{"formula": "In₁₀S₂₃Sm₂(122) surface", "sg": "P4₂/m", "xc": "ML-RPBE", "RPBE ΔE_ads(*H) [eV]": -0.3}
{"formula": "Y3Cu4Sn4", "sg": "Immm", "case": "(110) surface", "xc": "ML-r2SCAN meta-GGA", "H adsorption energy (r2SCAN) [eV]": -0.4}
{"formula": "MgZrZn2", "sg": "P4/mmm", "case": "(211) surface", "xc": "ML-RPBE", "E_ads of COOH (RPBE) [eV]": -1.7}
{"formula": "Ge₁₂Nb₁₅Si₄Ti₅(001) surface", "sg": "I4/m", "xc": "an ML model of the study of adsorption in HSE06 (starting from r2SCAN's structures)", "CO adsorption energy (HSE06) [eV]": -2.2}
{"formula": "Al₃Ga₅Ge₃Rh₃Y₁₂(001) surface", "sg": "Pm", "xc": "ML-RPBE", "RPBE ΔE_ads(*N) [eV]": -1.3}
{"formula": "CdNiGe2O6", "sg": "C2/c", "case": "(110) surface", "xc": "ML-RPBE", "RPBE ΔE_ads(*N) [eV]": 2.8}
{"formula": "Pt₇Ru₂Sc(110) surface", "sg": "I4/mmm", "xc": "ML-r2SCAN meta-GGA", "F adsorption energy (r2SCAN) [eV]": -0.7}
{"formula": "LaMn₂Si₂Y(100) surface", "sg": "P4mm", "xc": "ML-r2SCAN meta-GGA", "F adsorption energy (r2SCAN) [eV]": -2.9}
{"formula": "LaSiP3", "sg": "Pna21", "case": "(110) surface", "xc": "ML-r2SCAN meta-GGA", "H adsorption energy (r2SCAN) [eV]": -0.1}
{"formula": "CFe₆Ga₃Ge₄Ni₈(100) surface", "sg": "Amm2", "xc": "ML-RPBE", "RPBE ΔE_ads(*H) [eV]": -0.4}
{"formula": "Y2Pd3", "sg": "Cmce", "case": "(130) surface", "xc": "ML-r2SCAN meta-GGA", "H adsorption energy (r2SCAN) [eV]": -0.7}
{"formula": "Au₄MgY(001) surface", "sg": "C2/m", "xc": "ML-RPBE", "E_ads of COOH (RPBE) [eV]": -0.5}